All values below are estimates from a machine-learned model of what the named method would give, not calculations or measurements. Some random noise has been added.

Estimated interfacial segregation energy (energy at the preferred interface site, taking the semiconductor interior as zero) for vanadium at an interstitial site at an interface site in the CoSi2 (fluorite type)/SiGe(001) stack (remark: an idealized interface) (ML-r2SCAN): about -3.8 eV.
For reference, the ML-r2SCAN bulk-to-interface transfer energy (dopant energy at the best interface site minus that in the semiconductor) for Ga substituting for Ge sitting between the TaNi2 film and the Ge(111) surface (remark: an idealized interface) is about -0.15 eV.
The table lists the ML-r2SCAN solute segregation energy (energy with the dopant at its preferred interface site less that with it in the semiconductor) for In at a site normally held by Si at an interface site in the Pb/Si(110) stack (remark: an idealized interface) as -1.6 eV.
Density functional theory with ML-r2SCAN puts the energy of segregation (dopant at the optimal interface site minus dopant in the semiconductor) for interstitial Nb in the interfacial region of CaGe2 (CaSi2 type)/Si(111) (remark: an idealized interface) at about -0.1 eV.
Next is TaRu on Ge(001) with an extra Li atom between lattice sites at the interface (remark: an idealized interface), where ML-r2SCAN puts the segregation energy at -0.60 eV.
For the best-site segregation energy (interface minus semiconductor interior) for Ru at an interstitial site at the TiCu2Al/Si(111) interface (remark: an idealized interface), the ML-r2SCAN value is -2.1 eV.
Question: For the Mo_i defect at the buried interface of Mo3Ge (A15)-covered Si(111) (remark: an idealized interface), what is the interface segregation energy (referenced to the dopant inside the semiconductor, negative if the best interface site attracts it) in ML-r2SCAN? Answer: -2.8 eV.
For BeAu (relaxed from COD 1510595) on Si(001) with the N_i defect at the interface (remark: an idealized interface), we find the ML-r2SCAN dopant segregation energy (best interface site relative to the semiconductor interior, negative if the interface is preferred) to be -1.7 eV.
The ML-r2SCAN data give the segregation energy (negative when the best interface site is more stable than a site inside the semiconductor) for an extra Ni atom between lattice sites at the plane of contact between Ca5Ge3 and SiGe(001) (remark: an idealized interface) as -1.1 eV.
The predicted segregation energy (dopant energy at the best interface site minus that inside the semiconductor) for WGe2 on Si(111) with an extra Na atom between lattice sites at the interface (remark: an idealized interface), using ML-r2SCAN, is -0.5 eV.
Turning to the Mn_i defect at the junction of V3B2 and Si(111) (remark: an idealized interface), the ML-r2SCAN interfacial segregation energy (energy at the preferred interface site, taking the semiconductor interior as zero) amounts to about -3.56 eV.
For substitutional N on the Si site at the interface of SiGe(001) with an overlayer of RuO2 (remark: an idealized interface), the segregation energy per dopant atom at the ML-r2SCAN level of theory is -2.3 eV.
ML-r2SCAN | the Cl interstitial at the interface between NbB and Si(001) (remark: an idealized interface) | bulk-to-interface segregation energy | -3.50 eV
Checked the ML-r2SCAN segregation energy (energy change on moving the dopant from inside the semiconductor to its most stable interface site) for one P atom in place of a host Ge atom at the interface between Y3Si5 and Ge(001) (remark: an idealized interface) and got -1.95 eV.
For the bulk-to-interface segregation energy of Bi on Si(001) with the Hf_i defect at the interface (remark: an idealized interface), ML-r2SCAN yields -1.0 eV.
Note on ScSi on Si(111) with a single Ti interstitial at the interface (remark: an idealized interface): segregation energy (energy change on moving the dopant from inside the semiconductor to its most stable interface site) with ML-r2SCAN is about -1.5 eV.
